crystal	space group	method	conduction-band effective mass [m₀]
Y2(La2O4)(HPO3)2·4H2O	No. 2	ML-r²SCAN	9.8